Estimates, from a fitted model

For each compound: ML-estimated lattice contribution to the thermal conductivity [W/(m K)]; ML-estimated polycrystalline shear modulus [GPa]; ML-estimated bulk modulus [GPa]
Ga2Sb6Sr5 0.96, 23, 40
La0.7565Ce0.1335Fe4Sb12.02 (Im-3) 1.41, 59, 90
CoGaNb4Sn 6.7, 80, 170
Ba3O16P4Tb2 1.67, 40, 80
Fe2GeNb 11.5, 90, 200
CoK2Te2 1.27, 8, 18
CsNaTe 0.70, 7.8, 15
Ba5In2As6 0.96, 23, 40